1L phosphorene supported on In(001) by ML-r²SCAN+rVV10 with HSE06 band edges (remark: this method failed a lab check) -> Schottky barrier to the conduction band 0.3 eV
glassy SiLaAlOxNy (Si:La:Al = 46:38:16, O:N = 48:52) by ML-r²SCAN+rVV10 (remark: a learned potential made the glass) -> density 4.6 g/cm³
Y8Hf4B2N9 [P-6m2] by ML-r2SCAN meta-GGA -> electron-phonon resistivity at 300 K 47 μΩ cm
glassy SiMgOxNy (Si:Mg = 88:12, O:N = 63:37) by ML-r²SCAN+rVV10 (remark: a learned potential made the glass) -> per-atom formation energy -2.2 eV per atom
Sr₃CdMgAs₂Se₂ [R3m, no. 160] by ML-r2SCAN meta-GGA -> r2SCAN electronic dielectric constant 6.8
BaHfCo₂ [P4/mmm, no. 123] by ML-r2SCAN meta-GGA -> compression modulus 56 GPa
amorphous SiO₂/HfO₂ with a mixed-oxide dipole layer (50% Ce, 50% Tb) by ML-r2SCAN meta-GGA (remark: a learned potential made the glass; this method failed a lab check; the HfO2 is largely crystalline) -> Vt shift -0.46 V
AgPF₆ [R3̄, no. 148] by ML-r2SCAN meta-GGA -> compression modulus 20 GPa
Mg₂InAlO₅ [Cmcm, no. 63] by ML-r2SCAN meta-GGA -> effective mass of a hole (m*h) 2.1 m_0
half-Heusler LiZnN(110)/cubic CdTe(110) junction by ML-r²SCAN+rVV10 with HSE06 band edges -> valence band lineup (LiZnN measured from CdTe) 0.1 eV
NbAs₂P₅Se₁₅ [P2₁/c, no. 14], substitutional N on the Se site (NSe), at the defect's most favorable μ limit by ML-r²SCAN+rVV10 with HSE06 band edges (remark: further charges may be stable) -> defect formation enthalpy with the Fermi energy at midgap 1.9 eV
MgSc on amorphous HfO2 with 4.5 O/nm² between them by ML-r2SCAN meta-GGA (remark: a learned potential made the glass) -> work of separation with slabs frozen at the interface geometry 3.5 J m-2
Mg₅Si₂N₆ [Cm, no. 8] by ML-HSE06 hybrid DFT -> predicted band gap Eg 3.6 eV
δ-NbN(100) with an orthorhombic ZrSi(001) overlayer by ML-r²SCAN+rVV10 (remark: this method failed a lab check) -> W_sep 2.1 J m-2
LuAgS2 [I41/amd], (001) surface by ML-r²SCAN+rVV10 -> surface energy γ 0.7 J m-2
Os(0001) on AlN(11−20) (wurtzite structure) by ML-r²SCAN+rVV10 (remark: this method failed a lab check) -> W_sep 2.4 J m-2
BiSc₀.₅In₀.₅O₃–Sr₀.₅Ca₀.₅ZrO₃ heterointerface (substrate: LaScO₃(001)) by an ML model of a dielectric-dependent hybrid + spin-orbit coupling (remark: this method failed a lab check) -> conduction band lineup (Sr₀.₅Ca₀.₅ZrO₃ measured from BiSc₀.₅In₀.₅O₃) 1.2 eV
TiHo₄Sb₅ [R3̄m, no. 166] by ML-GGA-PBEsol -> shear modulus 39 GPa
KZn₂AlS₄ [I4̄2m, no. 121] by ML-r2SCAN meta-GGA -> high-frequency dielectric constant 4.6
ThBC(100) [P4₁22, no. 91] by ML-RPBE -> RPBE-calculated hydrogen adsorption energy ΔE_H* -0.7 eV
glassy Ba₀.₇₄Ge₀.₂₆O₁.₂₆ by ML-r²SCAN+rVV10 (remark: a learned potential made the glass) -> per-atom formation energy -2.7 eV per atom
CaSnI₄ [C2/m, no. 12] by ML-r²SCAN+rVV10 -> effective mass of electrons 0.5 m_0
PbCo2Hf2S8 [P21] by ML-r2SCAN meta-GGA -> heat of formation -1.1 eV per atom
Ba2AgBiSe2S2 [P-3m1] by ML-GW (G₀W₀@r²SCAN) -> predicted band gap Eg 1.5 eV